CuAsOSe [P21/c] by ML-r2SCAN meta-GGA → shear modulus G 12.3 GPa
Pt alloyed with H (T = 550 K) by ML-r2SCAN meta-GGA → free energy of solute segregation to grain boundaries -0.14 eV
β-Fe4Se5 by ML-HSE06 hybrid DFT → estimated band gap 1.55 eV
amorphous Bi0.97Si0.03O1.52 by ML-r2SCAN meta-GGA (remark: a learned potential made the glass) → static dielectric constant ε_0 25.3
Mg2SnGeP4 [P1], (111) surface by ML-r2SCAN+rVV10 → E_surf 0.92 J/m^2
LaScO3/NaTaO3 heterostructure grown on Sr0.5Pb0.5SnO3(001) by an ML model of a dielectric-dependent hybrid with spin–orbit coupling (remark: this method failed a lab check) → conduction-band edge of the second layer above that of the first layer -2.18 eV
FIr3O6 [Pnnm], (021) surface plane by ML-r2SCAN meta-GGA → E_surf 1.38 J/m^2
Ca5In2SnGeIr2 [Cm] by ML-HSE06 hybrid DFT → estimated band gap 0.00 eV